Values estimated by a neural network for real and hypothetical materials (not simulated directly):

1. ML PtS2/Zn (0001) interface: ML-r2SCAN+rVV10 with HSE06 band edges (remark: this method failed a lab check) electron barrier height 0.66 eV
2. rhombohedral Sn2O (R-3m, #166): ML-r²SCAN bulk elastic modulus 30.8 GPa
3. InP/Ge interface, strained to GaAs (110): ML-HSE06 with spin–orbit coupling (remark: this method failed a lab check) electron barrier from the first layer into the second layer 0.05 eV
4. β-Al1.25In0.5Ga0.25O3/β-(InxGa1−x)2O3 (x = 0.125) interface, strained to β-Ga2O3 (001): an ML model of a dielectric-dependent hybrid with spin–orbit coupling (remark: this method failed a lab check) electron barrier from the first layer into the second layer -0.58 eV
5. interface between crystalline IrRu and SiO2: ML-r²SCAN (remark: a learned potential made the glass) W_sep (unrelaxed) 0.61 J m-2
6. amorphous (In2O3)0.64(SnO2)0.246(Al2O3)0.114: ML-r2SCAN+rVV10 (remark: a learned potential made the glass) Young modulus 114 GPa
7. ML h-BN/Pt (111) interface: ML-r2SCAN+rVV10 Wad (unrelaxed) 0.49 J m-2
8. triclinic Nb11Tc7O52 (P1, #1): ML-r2SCANh (remark: without LO-TO splitting) highest phonon wavenumber at q = 0 (without LO–TO splitting) 1097 cm-1
9. NiWI6 (R-3), (01-12) surface, from the bulk band edges: ML-HSE06 IP 6.22 eV
10. tetragonal BaPdAgC2 (I-4m2, #119): ML-r²SCAN predicted band gap Eg 0.00 eV
11. I41/amd TiO2(112) on R-3m B6P(10-11), fit 2: ML-r2SCAN+rVV10 with HSE06 band edges hole barrier from the film into the substrate -1.85 eV
12. rhombohedral Zr8B5N3 (R-3m, #166): ML-r²SCAN intrinsic resistivity at 300 K 34.3 μΩ·cm
13. orthorhombic TbIrSi(101) (Pnma, #62): ML-PBEsol WF 2.91 eV
14. amorphous SiO2/HfO2 with an oxide layer of 50% Dy and 50% Ho: ML-r²SCAN (remark: a learned potential made the glass; this method failed a lab check; the HfO2 is largely crystalline) gate threshold voltage shift -0.361 V
15. monoclinic Li2BeSiSe4 (Pc, #7), fluorine substitutional on selenium: ML-HSE06 (remark: further charges may be stable) acceptor ionization energy (0/−1) 2.22 eV
16. trigonal PbCrSbO6 (P-31c, #163): ML-r2SCAN+U effective mass (holes) 6.3 mₑ
17. rhombohedral SrNiF4 (R3m, #160), migration of the strontium vacancy, ion charge: 2, path: the easiest: ML-r2SCAN+U on a learned potential's paths migration barrier Em 1.75 eV
18. amorphous (SiO2)0.605(Al2O3)0.163(SrO)0.233: an ML model of a learned potential specific mass 2.86 g/cc
19. cubic Ir2CrNi(331) (Fm-3m, #225): ML-r²SCAN WF 4.79 eV
20. monoclinic Rb6Na4Li2Ge3O12 (C2/m, #12): ML-HSE06 predicted band gap Eg 4.75 eV
21. monoclinic RbHg(SCN)3 (P21/m, #11): ML-r²SCAN effective mass (holes) 3.4 mₑ
22. amorphous SiO2–TiO2 (74 mol% SiO2, 26 mol% TiO2): ML-r2SCAN with HSE06's shift (remark: a learned potential made the glass; this method failed a lab check) predicted Tauc band gap 4.90 eV
23. monoclinic YMg3Ag (P21/m, #11): ML-r²SCAN plasma frequency 3.73 eV
24. film of Nb2Se3 on 6H-SiC (0001): ML-r²SCAN interfacial energy per unit area (γ_int) 2.08 J m-2